BaSr2TiO6 [P21/c] was studied in ML-r2SCAN meta-GGA, where its CBM effective mass equals 3.2 m₀.
amorphous Si75Co25 oxynitride with 33% N was studied in ML-r2SCAN+rVV10 (remark: a learned potential made the glass), where its formation energy per atom equals -2.06 eV/atom.
Within ML-r2SCAN+rVV10 with HSE06 band edges, I41/amd Sn(100) on P63mc ZnO(10-10) (remark: this method failed a lab check) is found to have a barrier height ΦBn of -0.04 eV.
Within ML-r2SCAN+U, potassium trifluorozincate (KZnF3) [Pm-3m] (evaluated at temperature T = 300 K) is found to have a lattice thermal conductivity without isotope scattering of 3.18 W/m-K.
Within ML-r2SCAN meta-GGA, the (21-31) Cs4CuZn3Si19 surface [R3c] is found to have a specific surface energy of 0.76 J/m2.
the Sr0.5Pb0.5Zr0.5Sn0.5O3/KNb0.5Ta0.5O3 heterojunction, coherently strained to (001)-oriented KTaO3 was studied in an ML model of a dielectric-dependent hybrid + SOC (remark: this method failed a lab check), where its barrier height for holes going from Sr0.5Pb0.5Zr0.5Sn0.5O3 to KTa0.5Nb0.5O3 equals 0.75 eV.
glassy Al68As32 was studied in ML-r2SCAN+rVV10 (remark: a learned potential made the glass), where its formation energy per atom equals -0.22 eV/atom.
a Pd5B2(201)/Ba3P2O8(0001) Schottky contact was studied in ML-r2SCAN+rVV10 with HSE06 band edges (remark: this method failed a lab check), where its barrier height ΦBn equals 4.34 eV.
Within ML-r2SCAN meta-GGA, HfZr deposited on a-HfSiO4 (remark: a learned potential made the glass) is found to have an unrelaxed work of adhesion of 2.95 J/m2.
Ta4OTe9At4 [C2/c] was studied in ML-r2SCAN+rVV10, where its CBM effective mass equals 1.16 m₀.
Within ML-HSE06 hybrid DFT, a Nb_i center in RaNb2O6 [Pbam] (remark: further charges may be stable) is found to have a trap level Et − Ev (+/0) of 3.67 eV.
Sc2CuSb [I4/mmm] was studied in ML-r2SCAN meta-GGA, where its predicted energy band gap equals 0.00 eV.